Surrogate-model predictions

We ran surrogate HSE06 on the H interstitial as a nearest neighbour of one Se atom in place of a host O atom in fluorite CeO2 (remark: shallow levels aren't counted) and found that its +5/+3 ionization level above the VBM is 0.78 eV.
We ran ML-predicted HSE06 on a Sr_Al substitution paired with a Cu atom at an interstitial site in theta-Al2O3 and found that its binding energy (positive if they attract) (Fermi level at the valence band's top) is -0.08 eV.
When a complex of substitutional N on the O site and Sb occupying one La site at nearest-neighbour separation in hexagonal La2O3 is calculated with estimated HSE06, the binding energy associated with N_O(+4) + Sb_La(+2) → N_O–Sb_La(+6) is -0.14 eV.
We ran ML-estimated r2SCAN on Fe interstitial, q = 0 in ZrO2 in P42/nmc (tetragonal) and found that its kinetic barrier to long-range diffusion is 1.36 eV.
When Mo on the Al site paired with substitutional Zn on the Al sublattice in wurtzite AlN in P63mc is calculated with ML-estimated HSE06, the association energy for Mo_Al(+3) + Zn_Al(-1) → Mo_Al–Zn_Al(+2) is 1.55 eV.
We ran estimated HSE06 on a pair made of In at a substitutional site and interstitial vanadium in diamond cubic elemental silicon in Fd-3m (remark: shallow levels aren't counted) and found that its (0/+) donor level above the valence band is 0.85 eV.
When a single C atom replacing Zn adjacent to an empty O lattice site in wurtzite ZnO in P63mc is calculated with estimated HSE06, the energy gain upon C_Zn(+2) + v_O(+2) → C_Zn–v_O(+4) is -0.21 eV.
When In on Hf's site next to Y on Hf's site in monoclinic HfO2 in P21/c is calculated with ML-predicted HSE06, the binding energy for all-neutral constituents is 1.06 eV.